# Estimates from a network trained on simulations for known or invented materials (not first-principles results)

| formula | space group | functional | phonon free energy at 600 K [meV per atom] |
|---|---|---|---|
| ZrTiAl3Se11 | R-3m | ML-r2SCAN | -164 |